Rough figures, taken from calculations and perturbed at random

c-indium(III) oxide, C(O)–H(i) complex by approximate hybrid DFT (HSE06) => E_c − ε(+1/−1) 0.31 eV
β-gallium(III) oxide (space group C2/m), N(O)–Ti(Ga) complex by approximate hybrid DFT (HSE06) => pair binding energy ((N(O)-Ti(Ga))[0] from N(O)[−1] + Ti(Ga)[+1], positive if bound) 0.41 eV
titanium nitride (TiN) (space group Fm-3m), S–vacancy pair moving on the N sublattice, rock-salt by approximate DFT (r2SCAN) => 3D migration barrier 3.64 eV
α-gallium nitride, Cd(Ga)–V(Ga) complex by approximate hybrid DFT (HSE06) (remark: Cd_Ga–v_Ga can rearrange into a lower defect) => pair binding energy ((Cd(Ga)-V(Ga))[−3] from Cd(Ga)[−1] + V(Ga)[−2], positive if bound) -0.54 eV
hexagonal lanthana, Si(La)–O(i) complex by approximate hybrid DFT (HSE06) => pair binding energy (Fermi energy at mid-gap, positive if bound) 0.96 eV
h-boron nitride, Al(B)–V(B) complex by approximate hybrid DFT (HSE06) (remark: Al_B–v_B(-2) has rearranged away from the named sites; Al_B–v_B(-3) has rearranged away from the named sites; Al_B–v_B(-3) may not be converged) => ε(−2/−3) − E_v 5.1 eV
monoclinic ZrO2 (space group P21/c), N on O's site next to Si on Zr's site by approximate hybrid DFT (HSE06) (remark: N_O–Si_Zr(+5) can rearrange into a lower defect; N_O–Si_Zr(+5) may not be converged) => pair binding energy ((N(O)-Si(Zr))[+5] from N(O)[+5] + Si(Zr)[0], positive if bound) 1.96 eV
magnesium oxide (MgO) (space group Fm-3m), N hopping between interstitial positions, rock-salt, singly positive, unpaired electrons: 2 by approximate DFT (r2SCAN) => 3D migration barrier 2.18 eV
CuAu-I ordered InGaAs2 (space group P-4m2), Zn on Ga's site next to interstitial H, an ordered alloy by approximate hybrid DFT (HSE06) => pair binding energy (Fermi energy at mid-gap, positive if bound) 0.96 eV
diamond (carbon), N(C)–N(C) complex by approximate hybrid DFT (HSE06) => pair binding energy (neutral defects, positive if bound) 4.11 eV
lithium tantalate (LiTaO3) (space group R3c), Pt hopping between interstitial positions, rhombohedral, doubly positive by approximate DFT (r2SCAN) => 3D migration barrier 1.45 eV
4H-silicon carbide (space group P63mc), Ge(Si)–F(i) complex by approximate hybrid DFT (HSE06) => ε(+1/−1) − E_v 1.08 eV
zinc-blende Si0.5Ge0.5, Sb(Si)–O(i) complex, ordered arrangement of the alloy atoms by approximate hybrid DFT (HSE06) => pair binding energy ((Sb(Si)-O(i))[−1] from Sb(Si)[+1] + O(i)[0] + 2 e⁻, positive if bound) 0.16 eV
HfO2 (space group Pca21), Mg on Hf's site next to Ta on Hf's site by approximate hybrid DFT (HSE06) (remark: the host may rearrange around Mg_Hf–Ta_Hf(+2); a lower state of Mg_Hf–Ta_Hf(+2) may be missing; the host may rearrange around Mg_Hf(+1)) => pair binding energy (Fermi level at the host's own trapped hole's level, positive if bound) 0.63 eV
ordered Hf0.5Zr0.5O2 (space group Pc), Al(Zr)–N(O) complex, ordered arrangement of the alloy atoms by approximate hybrid DFT (HSE06) => ε(+3/+1) − E_v 2.28 eV
Sc2O3 (space group Ia-3), Ag migration by the interstitial mechanism, bixbyite, charge +1 by approximate DFT (r2SCAN) => 3D migration barrier 1.48 eV